# ML estimates for materials that may not exist

## Ba2 Bi3 Ni4 Sn1 (space group P-4m2)
ML-r2SCAN+rVV10 results
reflectance at 633 nm: 46 %

## Na1 O3 V1 (space group R3c)
ML-DFT-r2SCAN results
birefringence magnitude: 0.34